Calculated results with some random noise added

An interstitial H atom adjacent to a missing Hf atom (Hᵢ–V(Hf)) in monoclinic HfO₂ was studied in approximate HSE06 (remark: the host may rearrange around v_Hf–H_i(0); the host may rearrange around v_Hf(0)), where its binding energy (neutral defects, energy released on pairing) equals 5.63 eV.